Values estimated by a neural network for possibly hypothetical materials:

We ran ML-r2SCAN+rVV10 on CaAsP2 (P-1) (remark: without LO-TO splitting) and found that its top zone-centre optical mode is 451 1/cm. We ran ML-r2SCAN on AgBeRhF6 (P-31c) (remark: without LO-TO splitting) and found that its top zone-centre optical mode is 720 1/cm. When Sm2MgRhO6 (P21/c) is calculated with ML-PBEsol+U (remark: without LO-TO splitting), the top zone-centre optical mode is 661 1/cm. We ran ML-r2SCAN on CaGe5 (P6/mmm) (remark: without LO-TO splitting) and found that its top zone-centre optical mode is 238 1/cm. When Rb2TaSb2H3O9 (P-1) is calculated with ML-r2SCAN (remark: without LO-TO splitting), the top zone-centre optical mode is 3732 1/cm. We ran ML-r2SCAN on Bi2Si4O11 (P1) (remark: without LO-TO splitting) and found that its top zone-centre optical mode is 1143 1/cm. When HfSn (P2/m) is calculated with ML-r2SCAN (remark: without LO-TO splitting), the top zone-centre optical mode is 191 1/cm. We ran ML-r2SCAN on La2ReO5 (I4/m) (remark: without LO-TO splitting) and found that its top zone-centre optical mode is 758 1/cm.